According to ML-HSE06+SOC, the interface of InSb0.0625As0.9375 with In0.0625Al0.9375As0.0625Sb0.9375, (001) orientation, at the in-plane lattice constant of InAs (remark: this method failed a lab check) has a conduction band offset of In0.0625Al0.9375As0.0625Sb0.9375 with respect to InAs0.9375Sb0.0625 of 1.4 eV.